Output of a DFT surrogate for materials that may not exist (not calculations).

[ML-r2SCAN+rVV10] non-crystalline La₂₄.₁Lu₁₇.₅O₅₀.₂N₈.₂ (remark: a learned potential made the glass): density = 7.3 g/cm³
[ML-r²SCAN] tetragonal Ti-Pd-Pt compound Ti₃Pd₈Pt₁₆ (space group I4/mmm): bulk modulus = 235 GPa
[ML-r²SCAN] cubic potassium indium rhodium sulfide KInRh₄S₈ (space group F-43m): electron effective mass = 0.5 electron masses
[ML-PBEsol+U] Ra2CaMoO6 (space group Fm-3m) (remark: without LO-TO splitting): highest zone-center phonon = 775 cm⁻¹
[ML-r²SCAN] Ba3Ge2Se2 (space group P2/c): shear modulus = 16 GPa
[ML-r2SCAN with HSE06 band edges] Pd2B on O-terminated diamond(111) (remark: this method failed a lab check): electron barrier = 3.4 eV
[ML-r2SCAN+rVV10 with HSE06 band edges] monolayer GaS on TaN(110) (remark: this method failed a lab check): electron barrier = 1.2 eV
[ML-r2SCAN+rVV10, from the Fermi surface] PtTlSb (space group F-43m): mean plasma frequency = 5.3 eV